Output of a DFT surrogate:

two-layer NbTe2Cl2 slab by ML-r2SCAN+rVV10 (remark: this method failed a lab check) -> separation energy per unit area 0.247 J m-2
interface between Ni5Ga3 and InAlP2 (110) by ML-r2SCAN with HSE06 band edges (remark: this method failed a lab check) -> electron injection barrier 1.02 eV
orthorhombic MgCrO4 (Pnma, no. 62), substitutional Cu impurity at the Mg site (Cu(Mg)) by ML-r2SCAN with HSE06 band edges (remark: further charges may be stable) -> (+/0) donor level above the valence band 0.88 eV
film of Au (001) on cubic perovskite-structured KMgF3 (110) by ML-r2SCAN+rVV10 with HSE06 band edges -> electron injection barrier 4.15 eV
Au(001) on SrF2(110) (fluorite structure) by ML-r2SCAN+rVV10 with HSE06 band edges -> electron injection barrier 5.01 eV
largely disordered Cr3Zr on an amorphous Al2O3 substrate by ML-DFT (r2SCAN) (remark: a learned potential made the glass) -> W_sep (unrelaxed) 3.83 J m-2
rhombohedral ReCo3 (R-3m, no. 166) by ML-DFT (r2SCAN) -> estimated band gap 0.00 eV
monoclinic Lu6Y4Te15 (C2/m, no. 12), (31-1) surface plane, from the bulk band edges by ML-DFT (r2SCAN) -> ionization potential (IP) 5.14 eV
monoclinic TmScW4O15 (P2_1/c, no. 14), H interstitial (H(i)) by ML-DD-RSH-CAM (remark: further charges may be stable; 4f levels left out) -> (+/0) donor level above the valence band 5.16 eV
tetragonal Ga4GeSb2Te (I-42m, no. 121), substitutional Cr impurity at the Ga site (Cr(Ga)) by ML-r2SCAN+rVV10 with HSE06 band edges (remark: further charges may be stable) -> (0/-) acceptor level above the valence band 0.46 eV
tetragonal Nb2Rh2GaSb (I-42d, no. 122) by ML-DFT (r2SCAN) -> valence-band hole effective mass 0.60 m_e
amorphous SiO2/HfO2 with an oxide layer of 50% Mg and 50% Po, at 10.9×10¹⁴ cations/cm² by ML-DFT (r2SCAN) (remark: a learned potential made the glass; this method failed a lab check; the HfO2 is largely crystalline) -> gate threshold voltage shift -0.691 V
trigonal KLa6Sc2Hg6Ir4 (P3m1, no. 156) by ML-DFT (r2SCAN) -> enthalpy of formation -0.63 eV per atom
Ca2N–1L-SnS interface by ML-r2SCAN+rVV10 -> W_ad (unrelaxed) 2.32 J m-2
monoclinic C16H18S4 (P2_1/c, no. 14) by ML-r2SCAN+rVV10 -> valence-band hole effective mass 4.9 m_e
amorphous BaxSr1−xO (x = 0.7) deposited on Ga2AsSb by ML-r2SCAN with hybrid band edges (remark: a learned potential made the glass; this method failed a lab check) -> conduction band lineup (Ba0.7Sr0.3O1 measured from Ga2AsSb) 1.41 eV